Formula & Symmetry & Case & Functional & Remark & Result \\
\hline
orthorhombic tin titanium oxide (SnTi2O6) & Pmn21 & - & ML-r2SCAN+U & - & estimated band gap 2.69 eV \\
amorphous Al2Hf2O7 in contact with Si & - & - & ML-r2SCAN with hybrid band edges & a learned potential made the glass; this method failed a lab check & electron barrier 1.59 eV \\
Al0.5Ga0.5As/Zn0.5625Cd0.1875Mg0.25S0.625Se0.375 interface on GaAs(001) & - & - & ML-HSE06 + SOC & this method failed a lab check & hole barrier from the first layer into the second 1.25 eV \\
HfW/amorphous HfO2 interface, interfacial oxygen 4.5 nm⁻² & - & - & ML-r²SCAN & a learned potential made the glass; this method failed a lab check & effective work function 3.70 eV \\
ZnPtF6(01-12) covered by Ca4Bi2O(001) & - & - & ML-r2SCAN+rVV10 with HSE06 band edges & - & valence offset (film less substrate) 3.81 eV \\
amorphous GeTeSe (atomic ratio Ge:Te:Se = 17:19:64) & - & - & an ML model of a learned potential & - & density 4.37 g/cm³ \\
(10-4) monoclinic ScGeNbO6 surface & P21/c & - & ML-r2SCAN+U & - & ionization energy 7.55 eV \\
tetragonal yttrium manganese germanide (YMnGe) & P4/nmm & - & ML-r²SCAN & - & estimated band gap 0.00 eV \\
ML WSSe (S side down) in contact with V(110) & - & - & ML-r2SCAN+rVV10 with HSE06 band edges & this method failed a lab check & electron barrier 0.73 eV \\
amorphous Zn–Sn–Al–O (20 at.% Zn, 11.7 at.% Sn, 10 at.% Al and 58.3 at.% O) & - & - & ML-r2SCAN+rVV10 & a learned potential made the glass & Young's modulus 118 GPa \\
amorphous Mg–Si–O (24 at.% Mg, 17.4 at.% Si and 58.7 at.% O) & - & - & ML-r²SCAN & a learned potential made the glass & formation energy -2.93 eV/atom \\
triclinic ordered Hf0.75Zr0.25O2 & P-1 & O-site vacancy & ML-DD-RSH-CAM & further charges may be stable & transition level above valence band (+1/0) 4.88 eV \\
tetragonal Cd2GeSiP4 & I-4 & Ge and Si on each other's sites, charge: 0 & ML-r²SCAN & - & energy to exchange two nearby atoms 0.08 eV \\
C13H10N2O3 & P-1 & - & ML-DD-r2SCANH with spin-orbit coupling & - & estimated band gap 4.04 eV \\
amorphous Be0.8Ti0.2O1.2 in contact with Si & - & - & ML-r2SCAN with hybrid band edges & a learned potential made the glass; this method failed a lab check & electron barrier 1.10 eV \\
ML GeSe in contact with CuZn(110) & - & - & ML-r2SCAN+rVV10 with HSE06 band edges & this method failed a lab check & electron barrier 0.97 eV \\